At the ML-HSE06 + spin-orbit coupling level, the Ge0.5625Si0.4375/Si0.875Ge0.0625Sn0.0625 heterojunction grown on Si0.6875Ge0.3125(001) (remark: this method failed a lab check) shows a VBO (Si0.4375Ge0.5625 − Si0.875Ge0.0625Sn0.0625) of 0.3 eV.
According to ML-HSE06 + spin-orbit coupling, the Cd0.8125Zn0.1875Te/Zn0.1875Cd0.4375Mg0.375Te heterojunction grown on ZnTe(110) (remark: this method failed a lab check) has a VBO (Zn0.1875Cd0.8125Te − Zn0.1875Cd0.4375Mg0.375Te) of 0.3 eV.
At the ML-HSE06 + spin-orbit coupling level, MgS/In0.3125Ga0.6875As0.5P0.5 on GaAs(001) (remark: this method failed a lab check) shows a VBO (MgS − In0.3125Ga0.6875As0.5P0.5) of -2.3 eV.
At the ML-HSE06 + spin-orbit coupling level, the InAs/In0.875Al0.125As0.5625Sb0.4375 heterojunction grown on MgSe0.375Te0.625(001) (remark: this method failed a lab check) shows a VBO (InAs − In0.875Al0.125As0.5625Sb0.4375) of -0.2 eV.
At the ML-HSE06 + spin-orbit coupling level, the Zn0.5Hg0.5S/Ge heterojunction grown on Si0.95Ge0.05(001) (remark: this method failed a lab check) shows a VBO (Hg0.5Zn0.5S − Ge) of -1.5 eV.
At the ML-HSE06 + spin-orbit coupling level, the Cd0.9375Zn0.0625S/In0.75Ga0.25As0.875P0.125 heterojunction grown on InP(001) (remark: this method failed a lab check) shows a VBO (Zn0.0625Cd0.9375S − In0.75Ga0.25As0.875P0.125) of -1.3 eV.
According to ML-HSE06 + spin-orbit coupling, the Ga0.125In0.875As/In0.875Al0.125As0.5625Sb0.4375 heterojunction grown on Al0.375Ga0.625Sb(001) (remark: this method failed a lab check) has a VBO (In0.875Ga0.125As − In0.875Al0.125As0.5625Sb0.4375) of -0.3 eV.
At the ML-HSE06 + spin-orbit coupling level, the ZnSe0.75S0.25/Sn0.09375Ge0.90625 heterojunction grown on Si0.8125Ge0.1875(110) (remark: this method failed a lab check) shows a VBO (ZnS0.25Se0.75 − Ge0.90625Sn0.09375) of -1.9 eV.
At the ML-HSE06 + spin-orbit coupling level, the Ge0.46875Si0.53125/Ge0.90625Si0.09375 heterojunction grown on Si(001) (remark: this method failed a lab check) shows a VBO (Si0.53125Ge0.46875 − Si0.09375Ge0.90625) of -0.5 eV.
According to ML-HSE06 + spin-orbit coupling, the In0.625Al0.375As0.6875Sb0.3125/InP heterojunction grown on GaSb(001) (remark: this method failed a lab check) has a VBO (In0.625Al0.375As0.6875Sb0.3125 − InP) of 0.4 eV.
At the ML-HSE06 + spin-orbit coupling level, GaAs/In0.875Ga0.125As on GaAs(001) (remark: this method failed a lab check) shows a VBO (GaAs − In0.875Ga0.125As) of -0.3 eV.
At the ML-HSE06 + spin-orbit coupling level, the Ga0.875In0.125As/Al0.625Ga0.375As0.75P0.25 heterojunction grown on GaAs(001) (remark: this method failed a lab check) shows a VBO (In0.125Ga0.875As − Al0.625Ga0.375As0.75P0.25) of 0.5 eV.
At the ML-HSE06 + spin-orbit coupling level, the In0.75Al0.25As0.875Sb0.125/In0.125Al0.875As0.375Sb0.625 heterojunction grown on GaSb(001) (remark: this method failed a lab check) shows a VBO (In0.75Al0.25As0.875Sb0.125 − In0.125Al0.875As0.375Sb0.625) of -0.1 eV.
At the ML-HSE06 + spin-orbit coupling level, the Si0.875Ge0.0625Sn0.0625/Ge0.21875Si0.78125 heterojunction grown on Si0.21875Ge0.78125(001) (remark: this method failed a lab check) shows a VBO (Si0.875Ge0.0625Sn0.0625 − Si0.78125Ge0.21875) of 0.0 eV.
According to ML-HSE06 + spin-orbit coupling, In0.8125Ga0.1875P/In0.125Al0.875As on In0.15Ga0.85As(001) (remark: this method failed a lab check) has a VBO (In0.8125Ga0.1875P − In0.125Al0.875As) of 0.0 eV.
According to ML-HSE06 + spin-orbit coupling, Si/Si0.625Ge0.25Sn0.125 on Si(001) (remark: this method failed a lab check) has a VBO (Si − Si0.625Ge0.25Sn0.125) of -0.7 eV.
At the ML-HSE06 + spin-orbit coupling level, the InAs/Ga0.5In0.5P heterojunction grown on In0.125Al0.875Sb(001) (remark: this method failed a lab check) shows a VBO (InAs − In0.5Ga0.5P) of 0.0 eV.
According to ML-HSE06 + spin-orbit coupling, the In0.25Al0.125Ga0.625As/Ga0.875In0.125As heterojunction grown on In0.625Al0.375P(001) (remark: this method failed a lab check) has a VBO (In0.25Al0.125Ga0.625As − In0.125Ga0.875As) of -0.1 eV.
According to ML-HSE06 + spin-orbit coupling, the Ga0.5In0.5Sb/Mg0.3125Cd0.6875Te heterojunction grown on Al0.6875Ga0.3125Sb(001) (remark: this method failed a lab check) has a VBO (In0.5Ga0.5Sb − Cd0.6875Mg0.3125Te) of 0.9 eV.
According to ML-HSE06 + spin-orbit coupling, the Si/Sn0.09375Ge0.90625 heterojunction grown on Si(001) (remark: this method failed a lab check) has a VBO (Si − Ge0.90625Sn0.09375) of -1.3 eV.
According to ML-HSE06 + spin-orbit coupling, the GaSb0.9375As0.0625/GaP0.1875As0.8125 heterojunction grown on InAs(001) (remark: this method failed a lab check) has a VBO (GaAs0.0625Sb0.9375 − GaAs0.8125P0.1875) of 0.3 eV.
According to ML-HSE06 + spin-orbit coupling, the ZnO/Al0.625In0.375N heterojunction grown on GaN(10−10) (remark: this method failed a lab check) has a VBO (ZnO − In0.375Al0.625N) of 0.1 eV.
At the ML-HSE06 + spin-orbit coupling level, the Al0.5625In0.4375As/In0.0625Al0.4375Ga0.5Sb heterojunction grown on InAs(001) (remark: this method failed a lab check) shows a VBO (In0.4375Al0.5625As − In0.0625Al0.4375Ga0.5Sb) of -0.6 eV.
At the ML-HSE06 + spin-orbit coupling level, the Ga0.0625In0.9375As/CdSe heterojunction grown on GaSb(001) (remark: this method failed a lab check) shows a VBO (In0.9375Ga0.0625As − CdSe) of 0.8 eV.
According to ML-HSE06 + spin-orbit coupling, the Al0.8125In0.1875P/Ga0.4375In0.5625P heterojunction grown on Al0.0625Ga0.9375As(110) (remark: this method failed a lab check) has a VBO (In0.1875Al0.8125P − In0.5625Ga0.4375P) of -0.4 eV.
According to ML-HSE06 + spin-orbit coupling, the In0.0625Al0.9375As0.5625P0.4375/Ga0.4375In0.5625P heterojunction grown on In0.1875Al0.8125P(001) (remark: this method failed a lab check) has a VBO (In0.0625Al0.9375As0.5625P0.4375 − In0.5625Ga0.4375P) of -0.3 eV.
According to ML-HSE06 + spin-orbit coupling, the Ga0.0625In0.9375As/InP heterojunction grown on GaAs(110) (remark: this method failed a lab check) has a VBO (In0.9375Ga0.0625As − InP) of 0.6 eV.
According to ML-HSE06 + spin-orbit coupling, InP/InAs0.6875P0.3125 on In0.5Ga0.5As(001) (remark: this method failed a lab check) has a VBO (InP − InAs0.6875P0.3125) of -0.4 eV.
At the ML-HSE06 + spin-orbit coupling level, the Cd0.8125Zn0.1875Se/InAs heterojunction grown on ZnTe(001) (remark: this method failed a lab check) shows a VBO (Zn0.1875Cd0.8125Se − InAs) of -0.8 eV.
According to ML-HSE06 + spin-orbit coupling, the Al0.5625Ga0.4375As0.4375Sb0.5625/MgSe heterojunction grown on In0.4375Al0.5625As(001) (remark: this method failed a lab check) has a VBO (Al0.5625Ga0.4375As0.4375Sb0.5625 − MgSe) of 2.2 eV.
At the ML-HSE06 + spin-orbit coupling level, InAs0.8125Sb0.1875/InAs0.3125P0.6875 on InAs(110) (remark: this method failed a lab check) shows a VBO (InAs0.8125Sb0.1875 − InAs0.3125P0.6875) of 0.4 eV.
At the ML-HSE06 + spin-orbit coupling level, Si0.71875Ge0.28125/Si0.375Ge0.625 on Si0.5Ge0.5(001) (remark: this method failed a lab check) shows a VBO (Si0.71875Ge0.28125 − Si0.375Ge0.625) of -0.3 eV.